Estimates from a network trained on simulations for materials that may not exist:

[ML-r²SCAN] cubic Fe15Zn5V13Al4 in No. 216: interband ε2 (1.25 eV) = 39.2
[ML-r²SCAN] tetragonal AuGaSr2N in No. 123: interband ε2 (1.25 eV) = 9.5
[ML-r²SCAN] tetragonal NiHfAs2 in No. 129: interband ε2 (1.25 eV) = 35.6
[ML-r²SCAN] hexagonal WYB4 in No. 191: interband ε2 (1.25 eV) = 22.1
[ML-r²SCAN] CuSi2 in Cmcm: interband ε2 (1.25 eV) = 17.5
[ML-r2SCAN+rVV10] CaLa2ZnP in P4/mmm: interband ε2 (1.25 eV) = 17.3
[ML-r²SCAN] hexagonal Ba6Zn16As3Pt3 in No. 194: interband ε2 (1.25 eV) = 22.6
[ML-r²SCAN] monoclinic Ba3Pd2Sr2 in No. 12: interband ε2 (1.25 eV) = 19.8
[ML-r²SCAN] Hf4C2Te in R-3m: interband ε2 (1.25 eV) = 26.6
[ML-r²SCAN] monoclinic Cu2NiLa2 in No. 12: interband ε2 (1.25 eV) = 31.7
[ML-r2SCAN+rVV10] monoclinic ScBiS2 in No. 13: interband ε2 (1.25 eV) = 1.16
[ML-r²SCAN] monoclinic Ni2Co3La8 in No. 12: interband ε2 (1.25 eV) = 31.8
[ML-r²SCAN] Pd2Ag in I4/mmm: interband ε2 (1.25 eV) = 27.8
[ML-r²SCAN] tetragonal GaNiCa2C in No. 123: interband ε2 (1.25 eV) = 17.0
[ML-r²SCAN] monoclinic Tm15Te22 in No. 12: interband ε2 (1.25 eV) = 1.10
[ML-r2SCAN+rVV10] orthorhombic GaGd2Se in No. 63: interband ε2 (1.25 eV) = 16.9
[ML-r²SCAN] rhombohedral SnPdCr2Sc4 in No. 166: interband ε2 (1.25 eV) = 21.3
[ML-r²SCAN] Ni3Zn2V in P4/mmm: interband ε2 (1.25 eV) = 34.6
[ML-r²SCAN] tetragonal In6RhLa in No. 123: interband ε2 (1.25 eV) = 23.8
[ML-r²SCAN] hexagonal La5Ba in No. 191: interband ε2 (1.25 eV) = 38.6
[ML-r²SCAN] monoclinic PtRh6Ru2 in No. 12: interband ε2 (1.25 eV) = 67
[ML-r²SCAN] NbCoNi5As2 in R3: interband ε2 (1.25 eV) = 36.9
[ML-r²SCAN] Sr4SnB3 in Pmm2: interband ε2 (1.25 eV) = 9.4
[ML-r²SCAN] Sc5Pd4Ga in P4/mmm: interband ε2 (1.25 eV) = 14.6